K2Na2Ti2Po3Te3 [C2/m], interstitial Ti, in the growth that favours it most
functional: ML-r²SCAN+rVV10 with HSE06 band edges
remark: further charges may be stable
energy of formation for net charge +1 with the electron chemical potential at the VBM: 0.61 eV

Ba3In2As4 [C2/c, #15], V_As, growth conditions giving the lowest defect formation energy
functional: ML-r²SCAN+rVV10 with HSE06 band edges
remark: further charges may be stable
energy of formation for net charge +1 with the electron chemical potential at the VBM: 0.73 eV